Estimated by a model fitted to DFT

Compound  Functional  Remark  W_sep [J m⁻²]
Fm-3m Ac(110) on P63/mmc Ti3Al(20-21)  ML-estimated r²SCAN+rVV10  -  2.1
β-Mo2N(001) covered by CsCl-type YbPd(111)  ML-estimated r²SCAN+rVV10  -  2.9
tetragonal AgAlSe2(101) covered by defect chalcopyrite ZnAl2Te4(100)  ML-estimated r²SCAN+rVV10  -  0.5
CrB-type TaB(111) covered by hexagonal LaCu2(0001)  ML-estimated r²SCAN+rVV10  -  3.5
I4/mcm Co2B(110) on P-6m2 WC(10-10)  ML-estimated r²SCAN+rVV10  -  5.3
tetragonal YSi2(103) covered by orthorhombic Ru5Si3(100)  ML-estimated r²SCAN+rVV10  -  4.1
monoclinic Pd5B2(201) covered by tetragonal Ta2Ni(110)  ML-estimated r²SCAN+rVV10  -  4.7
CrB-type YSi(111) covered by Sn(100)  ML-estimated r²SCAN+rVV10  this method has passed no lab check, and failed one on pairs that react  1.5